* ScO(NO3) (space group Pcca): ML-r2SCAN and r2SCAN+rVV10 reflectance below the gap 0.084
* ZnMg₃Hf₄O₁₂ (space group #155): ML-DFT (r2SCAN) vibrational free energy (50 K) 65.8 meV/atom
* melt-quenched amorphous Ca–W–Fe–P (27 at.% Ca, 8 at.% W, 7 at.% Fe and 58 at.% P): ML-DFT (r2SCAN) (remark: a learned potential made the glass) mean coordination 7.8
* Cd2(O2)F5 (space group Cmmm): ML-DFT (r2SCAN) transverse sound speed 1.83 km/s
* Pt₆NbGe₆ (space group #191): ML-DFT (r2SCAN) vibrational free energy (100 K) 18.4 meV/atom
* Ga₂Te₂S (space group #9), at 300 K: ML-r2SCAN+rVV10 lattice thermal diffusivity 2.26 mm²/s
* PtTi₄Sc₈ (space group #87): ML-DFT (r2SCAN) permittivity at 633 nm (ε2) 17.4
* TaNaBa₂S₆ (space group #166): ML-DFT (r2SCAN) electron mass (along c) 1.54 m_e
* IrLiZr (space group #216): ML-DFT (r2SCAN) electron density of states mass 1.55 m_e
* TaAg₃O₂S₂ (space group #35), at 300 K: ML-r2SCAN+rVV10 lattice thermal conductivity (c) 0.65 W/(m K)
* Cu₃Ta₂B₁₀ (space group #191): ML-DFT (r2SCAN) universal anisotropy index 1.62
* BiHg₂LiTe₄ (space group #82): ML-hybrid DFT (HSE06) estimated band gap with spin-orbit coupling 0.54 eV
* Cu(111) on Ti-ended Ti2AlC(0001) (211 MAX structure): ML-r2SCAN+rVV10 (remark: this method failed a lab check) work of adhesion (at most twice the metal's surface energy) 3.73 J/m²
* AgCuF₄ (space group #14): ML-r2SCAN+U largest atomic moment 0.75 μB
* Al₄Ga₂YBi (space group #38): ML-DFT (r2SCAN) interband ε2 (1 eV) 65
* Pd₂Fe₂In₅Li₆ (space group #63): ML-DFT (r2SCAN) elastic constant (C12) 38 GPa
* AlMn₃Ir₄ (space group #123): ML-DFT (r2SCAN) elastic constant (C12) 132 GPa
* AlFe₃Ta₂O₁₄H₆ (space group #166): ML-r2SCAN+U gap slope with pressure -17 meV/GPa
* CuMn₂Si₃ (space group #62): ML-DFT (r2SCAN) net magnetic moment 0.001 μB per atom
* Ba4Ti11O26 (space group P1): ML-DFT (r2SCAN) reflectance below the gap 0.145
* PdNiLa₂N (space group #123): ML-DFT (r2SCAN) highest plasma frequency 4.81 eV
* PbI₂(0001)/Ga₂AsP(100) [zincblende (110)] heterostructure: ML-r2SCAN+rVV10 with HSE06 band edges conduction offset (film less substrate) -0.97 eV
* Hf₄Zn₂As₃ (space group #164): ML-DFT (r2SCAN) cohesive energy 4.81 eV/atom
* LiIO₂ (space group #63): ML-DFT (r2SCAN) estimated gap slope with log volume 1.63 eV
* Cu₅Ni₆V (space group #65): ML-DFT (r2SCAN) mean interband ε2 from 800 to 2500 nm 62.1
* Cd₂GeSiAs₄ (space group #82), at 300 K: ML-r2SCAN+rVV10 heat capacity weighted anharmonic linewidth percent of frequency 1.04
* Sn₂Au₂Pd (space group #15): ML-DFT (r2SCAN) rms Fermi velocity 7.66 ×10⁵ m/s
* Ni₂Cu₃Sr₂SeO₁₂ (space group #7): ML-r2SCAN+U mean field temperature 223 K
* (3 1 0) Ir₂CoSc₃ surface (space group #65): ML-DFT (r2SCAN) tensile surface stress averaged over directions 1.96 N/m
* Ca6Pa2TaN9 (space group Pn-3): ML-DFT (r2SCAN) mean phonon frequency 305 cm-1
* C₂₈H₂₄Ti₂O₄S₂ (space group #2): ML-r2SCAN+rVV10 estimated least direct gap 2.37 eV
* GaSb₀.₅₆₂₅As₀.₄₃₇₅/Ga₀.₅In₀.₅As (substrate: InP(001)): ML-HSE06+SOC estimated second layer's gap 0.65 eV